# Surrogate-model predictions for materials that may not exist

ML-r2SCAN+rVV10 run on Ga2Si2O7 (space group C2/c) finished: energy of formation = -2.62 eV per atom
ML-r2SCAN on a learned potential's paths run on Si(BO₃)F (space group No. 146), Fᵢ migration, ion charge: -1, path: the easiest finished: migration barrier = 0.49 eV
ML-DFT (r2SCAN) run on YInBiB5O12 (space group P21/c) finished: electronic permittivity = 3.56
ML-DFT (PBEsol) run on Mg5Ti3Ir6W (space group P4/mmm), (001) surface finished: surface energy = 0.84 J/m²
ML-DFT (r2SCAN) run on SrY₂Rh₄As₄ (space group No. 47) finished: shear modulus = 55 GPa
ML-r2SCAN with HSE06's shift run on YLaAlOx glass (Y:La:Al = 86:11:3) (remark: a learned potential made the glass; this method failed a lab check) finished: estimated Tauc gap = 5.22 eV
ML-r2SCAN+rVV10 with HSE06 band edges run on Mg2SnSe4 (space group I-4), Sb on Sn's site, in the growth that favours it most (remark: further charges may be stable) finished: formation energy with Fermi level in mid gap = 0.75 eV
ML-hybrid DFT (HSE06) run on Au3Ge5P6 (space group I-43m) finished: estimated band gap = 0.95 eV
ML-DFT (r2SCAN) run on Ta₃Mo/a-SiO₂ interface (remark: a learned potential made the glass; this method failed a lab check) finished: effective work function = 4.04 eV
ML-DFT (r2SCAN) run on Ir₃Zn₅ (space group No. 65), single Zn ↔ Ir site swap, charge: 0 finished: energy to exchange two nearby atoms = 0.29 eV
ML-DFT (r2SCAN) run on K₂Zn₃S₄ (space group No. 13) finished: shear modulus = 17.4 GPa
ML-hybrid DFT (HSE06) run on Sr₃Nb₂S₇ (space group No. 139) finished: estimated band gap = 0.00 eV
ML-hybrid DFT (HSE06) run on CsRbTeF₆ (space group No. 143) finished: estimated band gap = 6.22 eV
ML-hybrid DFT (HSE06) run on Ac₃Tl₄SbSe₂S₆ (space group No. 1) finished: estimated band gap = 1.69 eV
ML-r2SCAN+rVV10 run on BaSrMnSe3 (space group Pnma) (remark: without LO-TO splitting) finished: top optical phonon = 239 cm⁻¹
ML-HSE06 + SOC run on AlAs0.5625Sb0.4375/In0.25Al0.75As on In0.1875Ga0.8125As(001) (remark: this method failed a lab check) finished: hole barrier from the first layer into the second = 0.49 eV
ML-hybrid DFT (HSE06) run on Al₃₆AsN₃₅ (space group No. 6) finished: estimated band gap = 4.19 eV
ML-DFT (r2SCAN) run on Ba₃Ag₂Ga₃ (space group No. 63) finished: estimated band gap = 0.00 eV
ML-hybrid DFT (HSE06) run on SrIn₂TiS₄ (space group No. 152) finished: energy of formation = -1.23 eV per atom
ML-DFT (r2SCAN) run on amorphous Ta70Al20Ge10 oxide (remark: a learned potential made the glass) finished: static dielectric constant = 14.2
ML-r2SCAN+rVV10 run on monolayer SnO on Cu3Au(111) finished: unrelaxed work of separation = 1.19 J/m²
ML-r2SCAN+rVV10 with HSE06 band edges run on bismuth oxyselenide (space group No. 15), Ni on the Bi site, under the most favorable growth conditions for the defect (remark: further charges may be stable) finished: formation energy with Fermi level in mid gap = 1.56 eV
ML-r2SCAN+rVV10 run on non-crystalline In₀.₇₁Ag₀.₂₉ (remark: a learned potential made the glass) finished: density = 7.07 g/cm³
ML-DFT (r2SCAN) run on NaLiHfN₂ (space group No. 156) finished: hole mass = 0.84 m_e
ML-r2SCAN+rVV10 with HSE06 band edges run on monolayer Bi2Te3 on As(01-12) (remark: this method failed a lab check) finished: electron barrier = -0.53 eV
ML-r2SCAN+rVV10 run on YPdAgSi₂ (space group No. 139) finished: estimated band gap = 0.00 eV
ML-r2SCAN with HSE06's shift run on Se₀.₄₇Si₀.₄₅Te₀.₀₈ glass (remark: a learned potential made the glass; this method failed a lab check) finished: estimated Tauc gap = 1.98 eV
ML-r2SCAN with hybrid band edges run on a-Ti₀.₇La₀.₃O₁.₅₉N₀.₁₈/InGaAs₂ interface (remark: a learned potential made the glass; this method failed a lab check) finished: electron barrier = 1.74 eV
ML-r2SCAN+rVV10 with HSE06 band edges run on K₂Cs₂SnS₄ (space group No. 2), vacancy on the Cs sublattice, under the most favorable growth conditions for the defect (remark: further charges may be stable) finished: formation energy with Fermi level in mid gap = 0.47 eV
ML-DFT (r2SCAN) run on TiRu/a-ZrO₂ interface (remark: a learned potential made the glass; this method failed a lab check) finished: effective work function = 3.94 eV
ML-r2SCAN with HSE06 band edges run on MgGa2 on InGaP2(001) (remark: this method failed a lab check) finished: electron barrier = 0.70 eV
ML-r2SCAN+rVV10 with HSE06 band edges run on LaAsTe(101) [Pnma]/PrOCl(001) [P4/nmm] heterointerface (remark: 4f levels left out) finished: valence offset (film less substrate) = 3.82 eV